Provenance: each value below was estimated by a machine-learned model emulating the named method, and none was calculated or measured. Some random noise has been added.

For the Eb (energy released on pairing) for neutral pair from neutral constituents of the Ag–Hf complex (Ag(i)–Hf(i)) in C-type Y2O3, surrogate hybrid DFT (HSE06) yields about 1.2 eV.
Within surrogate hybrid DFT (HSE06), the E$_b$ (neutral defects, energy cost of separating the pair) for the B–Cr complex ($\mathrm{B_{Al}}$–$\mathrm{Cr_{i}}$) in AlAs comes to about 1.3 eV.
Surrogate hybrid DFT (HSE06) predicts the association energy for neutral pair from neutral constituents (isolated defects minus complex) for a defect pair of an interstitial C atom and substitutional P on the Ga site (C(i)–P(Ga)) in zinc-blende GaAs to be 2.0 eV.
The surrogate hybrid DFT (HSE06) functional places the pair binding energy (neutral defects, positive = bound) for a Li–Zr defect pair (Li_{i}–Zr_{Be}) in wurtzite beryllium monoxide (P63mc) at 0.1 eV.
Surrogate hybrid DFT (HSE06) binding energy for neutral defects (positive = bound) for the Te–C complex (Te(O)–C(O)) in ordered Hf0.5Zr0.5O2 (Pc, #7, alloy with ordered site occupancy): 2.1 eV.
Modelling a pair made of Zn in an interstitial position and Mo-site Y in 2H-MoS2 with surrogate hybrid DFT (HSE06), one finds that the E_b (neutral defects, positive if bound) is 1.84 eV.
Note that the surrogate hybrid DFT (HSE06) binding energy for neutral defects (positive means attraction) for interstitial Au next to interstitial Hf in hexagonal La2O3 (P-3m1) is 3.4 eV.
For an added W atom on top of the layer and the Sc_Te substitutional defect on neighbouring sites in monolayer molybdenum ditelluride, we find the surrogate hybrid DFT (HSE06) defect binding energy (pair and separate parts all uncharged, positive means bound) to be about 1.1 eV.
Entry for the Li interstitial adjacent to substitutional Ca in cubic diamond (C): surrogate hybrid DFT (HSE06) binding energy (positive if they attract) (between neutral defects) = about 4.8 eV.
Based on surrogate hybrid DFT (HSE06), the association energy for neutral defects (energy released on pairing) for the Pt–Ru complex (Pt<sub>i</sub>–Ru<sub>i</sub>) in zinc-blende ZnTe is estimated at 0.90 eV.
Note on Cu on Mg's site next to interstitial H in MgO (Fm-3m): binding energy of the complex (positive means attraction) for neutral defects with surrogate hybrid DFT (HSE06) is 6.0 eV.
Q: What is the surrogate hybrid DFT (HSE06) complex binding energy for neutral defects (energy cost of separating the pair) for the Na-Au pair (Na_i–Au_i) in m-hafnium dioxide? A: 3.01 eV.
Our surrogate hybrid DFT (HSE06) estimate of the pair binding energy (> 0 is attractive) for neutral defects for the La-vacancy pair (La_Cd–V_Cd) in cubic CdTe is 1.1 eV.
With exchange and correlation described by surrogate hybrid DFT (HSE06), the binding energy (energy released when two neutral defects form a neutral pair) for Sn on the W sublattice as a nearest neighbour of substitutional Zr on the W site in monolayer tungsten diselenide is 0.8 eV.
With exchange and correlation described by surrogate hybrid DFT (HSE06), the binding energy (positive if they attract) (between neutral defects) for Ba on Ga's site next to W on Ga's site in zinc-blende GaP (F-43m) is 1.22 eV.
We consider a Li–Ru defect pair (Li(i)–Ru(i)) in 2H-MoS2 (P6_3/mmc), for which the surrogate hybrid DFT (HSE06) complex binding energy (neutral pair from neutral constituents, positive = bound) is 0.85 eV.
Surrogate hybrid DFT (HSE06) predicts the binding energy Eb (positive if bound) for neutral defects for the Cl_Se–La_Zn center in cubic ZnSe to be 0.38 eV.
